Estimates from a network trained on simulations for real and hypothetical materials (not calculations):

According to ML-HSE06+SOC, In0.6875Al0.3125P/GaAs on GaAs(110) (remark: this method failed a lab check) has a valence band offset (In0.6875Al0.3125P relative to GaAs) of -0.51 eV. At the ML-HSE06+SOC level, the Al0.0625Ga0.9375As0.5Sb0.5/In0.25Ga0.75As0.25Sb0.75 heterojunction, pseudomorphic on InP(001) (remark: this method failed a lab check) shows a valence band offset (Al0.0625Ga0.9375As0.5Sb0.5 relative to In0.25Ga0.75As0.25Sb0.75) of -0.38 eV. According to ML-HSE06+SOC, the AlGaN (Al fraction 0.8125)/In0.125Al0.375Ga0.5N heterojunction, pseudomorphic on ZnO(0001) (remark: this method failed a lab check) has a valence band offset (Al0.8125Ga0.1875N relative to In0.125Al0.375Ga0.5N) of -0.23 eV. According to ML-HSE06+SOC, the GaAsSb (Sb fraction 0.625)/Al0.625Ga0.375As0.1875Sb0.8125 heterojunction, pseudomorphic on GaAs(001) (remark: this method failed a lab check) has a valence band offset (GaAs0.375Sb0.625 relative to Al0.625Ga0.375As0.1875Sb0.8125) of 0.09 eV. According to ML-HSE06+SOC, the InGaAs (In fraction 0.875)/GaAs heterojunction, pseudomorphic on GaAs(001) (remark: this method failed a lab check) has a valence band offset (In0.875Ga0.125As relative to GaAs) of 0.31 eV. At the ML-HSE06+SOC level, In0.9375Ga0.0625As/Hg0.0625Cd0.8125Mg0.125S0.8125Se0.1875 on In0.375Ga0.625Sb(001) (remark: this method failed a lab check) shows a valence band offset (In0.9375Ga0.0625As relative to Hg0.0625Cd0.8125Mg0.125S0.8125Se0.1875) of 0.99 eV. At the ML-HSE06+SOC level, the ZnSe/AlAs heterojunction, pseudomorphic on GaAs(001) (remark: this method failed a lab check) shows a valence band offset (ZnSe relative to AlAs) of -0.45 eV. At the ML-HSE06+SOC level, the ZnCdSe (Zn fraction 0.5)/Al0.8125Ga0.1875As0.25Sb0.75 heterojunction, pseudomorphic on Zn0.75Cd0.25Se(001) (remark: this method failed a lab check) shows a valence band offset (Zn0.5Cd0.5Se relative to Al0.8125Ga0.1875As0.25Sb0.75) of -1.37 eV. At the ML-HSE06+SOC level, the InP/AlGaAs (Al fraction 0.5625) heterojunction, pseudomorphic on GaAs0.9375Sb0.0625(001) (remark: this method failed a lab check) shows a valence band offset (InP relative to Al0.5625Ga0.4375As) of -0.01 eV. According to ML-HSE06+SOC, the GaAsSb (Sb fraction 0.5)/In0.375Al0.625As0.875Sb0.125 heterojunction, pseudomorphic on In0.75Al0.25As(001) (remark: this method failed a lab check) has a valence band offset (GaAs0.5Sb0.5 relative to In0.375Al0.625As0.875Sb0.125) of 0.52 eV. At the ML-HSE06+SOC level, In0.125Al0.5Ga0.375Sb/Al0.625Ga0.375As0.375Sb0.625 on GaSb(001) (remark: this method failed a lab check) shows a valence band offset (In0.125Al0.5Ga0.375Sb relative to Al0.625Ga0.375As0.375Sb0.625) of 0.20 eV. According to ML-HSE06+SOC, the In0.0625Al0.8125Ga0.125N/InAlN (In fraction 0.0625) heterojunction, pseudomorphic on GaN(0001) (remark: this method failed a lab check) has a valence band offset (In0.0625Al0.8125Ga0.125N relative to In0.0625Al0.9375N) of 0.05 eV. At the ML-HSE06+SOC level, the InGaAs (In fraction 0.125)/In0.3125Al0.6875As0.75P0.25 heterojunction, pseudomorphic on GaAs(001) (remark: this method failed a lab check) shows a valence band offset (In0.125Ga0.875As relative to In0.3125Al0.6875As0.75P0.25) of 0.43 eV. According to ML-HSE06+SOC, Zn0.25Cd0.75Se/AlSb on In0.875Al0.125As(001) (remark: this method failed a lab check) has a valence band offset (Zn0.25Cd0.75Se relative to AlSb) of -1.23 eV. At the ML-HSE06+SOC level, the GaSb/InGaP (In fraction 0.5625) heterojunction, pseudomorphic on GaAs0.9375Sb0.0625(001) (remark: this method failed a lab check) shows a valence band offset (GaSb relative to In0.5625Ga0.4375P) of 1.52 eV. According to ML-HSE06+SOC, AlAs0.4375Sb0.5625/In0.5Al0.5As on InP(001) (remark: this method failed a lab check) has a valence band offset (AlAs0.4375Sb0.5625 relative to In0.5Al0.5As) of 0.34 eV.